# Estimates from a network trained on simulations for known or invented materials (not calculations)

We ran ML-PBEsol on K₂Ag₅In₄ (Fmmm) and found that its formation energy is -0.08 eV/atom. We ran an ML model of a dielectric-dependent hybrid with spin–orbit coupling on β-Al0.25Ga1.75O3/β-Al0.5In0.5GaO3 on β-Al0.75Sc1.25O3(001) (remark: this method failed a lab check) and found that its electron barrier from the first layer into the second is -0.31 eV. When CeHo₃S₆ (P2₁/m) (at 300 kelvin) is calculated with ML-r2SCAN, the isotopically pure lattice thermal conductivity is 3.3 W/(m K). When Nb₃Bi on top of amorphous ZrO₂ is calculated with ML-r2SCAN (remark: a learned potential made the glass), the unrelaxed work of separation is 0.89 J/m². When the Al(Re) alloy at 650 K is calculated with ML-r2SCAN, the free energy of segregation to grain boundaries is -0.29 eV. We ran ML-HSE06 on LiAgZnSiO₄ (I-4) (remark: without LO-TO splitting) and found that its highest zone-center phonon frequency is 889 cm-1. When the (0 1 1) face of Na₂LiGaP₂ (Ibam) is calculated with ML-r2SCAN, the ionization energy is 4.06 eV. When GeSbTeSe glass (atomic ratio Ge:Sb:Te:Se = 49:4:22:25) is calculated with ML-HSE06 (remark: a learned potential made the glass), the predicted gap without tail states is 1.44 eV. We ran ML-r2SCAN on the (1 0 0) face of W₂O₃(PO₄)₂ (P4/mcc) and found that its surface energy is 0.50 J/m2. We ran ML-r2SCAN+rVV10 on neutral Va_Pt in PtSnBi₂ (I-42d) (under platinum-rich conditions) and found that its formation energy is 1.52 eV. We ran ML-r2SCAN+U on Tl₂VH₄F₁₀ (P2₁/c) (remark: without LO-TO splitting) and found that its highest zone-center phonon frequency is 3349 cm-1. We ran ML-r2SCAN+rVV10 on the (1 1 0) face of chalcopyrite MgSnP₂ and found that its ionization energy is 5.70 eV. We ran an ML model of a dielectric-dependent hybrid with spin–orbit coupling on the junction between NaTaO₃ and SrTiO₃, coherently strained to (001)-oriented BaSnO₃ (remark: this method failed a lab check) and found that its electron barrier from the first layer into the second is -0.30 eV. We ran ML-r2SCAN+rVV10 on Li14Mg7BiAs15 (P31m) and found that its predicted band gap is 0.13 eV. When CaSn2(OH)6 (R-3) is calculated with ML-HSE06 with spin-orbit coupling where it matters, averaged at 300 K, over all directions, the mean hole mass in HSE06 is 1.33 mₑ. When neutral Va_B in Er₂CoB₆ (P4/mbm) (under boron-rich conditions) is calculated with ML-r2SCAN, the formation energy is 2.07 eV. We ran ML-r2SCAN+rVV10 on amorphous Ge33Te29Se38 (remark: a learned potential made the glass) and found that its Young's modulus is 19.2 GPa. When the (0 0 1) face of Zn₅O₂(PO₄)₂ (P-1) (from the bulk band edges) is calculated with ML-HSE06, the ionization energy is 8.17 eV. We ran ML-r2SCAN with HSE06's shift on Hf–La–Ta–O glass (15.9 at.% Hf, 13.1 at.% La, 5.5 at.% Ta and 65.4 at.% O) (remark: a learned potential made the glass; this method failed a lab check) and found that its predicted Tauc gap is 5.20 eV. When In₆AgSn₆Ge₄Au (P-3m1) is calculated with ML-r2SCAN, the plasma frequency is 4.35 eV. We ran ML-r2SCAN on the (0001) face of Zn₂GaFe₃O₈ (R32) (from the bulk band edges) and found that its ionization energy is 5.26 eV. When the (201) surface of Sc2Nb2O3 (C2/m) is calculated with ML-r2SCAN, the work function is 3.26 eV. We ran ML-r2SCAN on Mg₂WPt₃Si₄ (P-4m2) and found that its plasma frequency is 3.49 eV. When P_In in InAlP₂ (R3m) is calculated with ML-HSE06 (remark: further charges may be stable), the transition level above valence band (+1/0) is 1.23 eV. We ran ML-r2SCAN on a neutral O vacancy in ZnSiO3 (R-3) (O-rich) and found that its formation energy is 5.70 eV. We ran an ML model of the study of a defect (r2SCAN, against HSE06's band edges) on Hᵢ in Be₂TeSe (Pna2₁) (remark: further charges may be stable) and found that its defect's formation energy in mid-gap, under the growth that favours it is 1.78 eV. When the (111) surface of Ru21P2B6 (Fm-3m) is calculated with an ML model of the study of adsorption in HSE06+D4 (starting from r2SCAN+rVV10's structures), the adsorption energy of CO by HSE06+D4 is -2.43 eV. When the (10-14) face of Pd₃Si₂ (R-3) is calculated with ML-RPBE, the adsorption energy of N by RPBE is 0.27 eV. When Rb₅CuBi₂ (R-3m) is calculated with ML-r2SCAN+rVV10, the formation energy is -0.38 eV/atom. We ran ML-PBEsol on U₃GeAsSe (P-3m1) and found that its formation energy is -0.56 eV/atom. We ran ML-r2SCAN on B₄TeS₃O₁₆F₄ (P-1) (remark: without LO-TO splitting) and found that its highest zone-center phonon frequency is 1442 cm-1. When Pb–Al–O glass (45.1 at.% Pb, 3.9 at.% Al and 51 at.% O) is calculated with ML-r2SCAN with HSE06's shift (remark: a learned potential made the glass; this method failed a lab check), the predicted Tauc gap is 2.67 eV.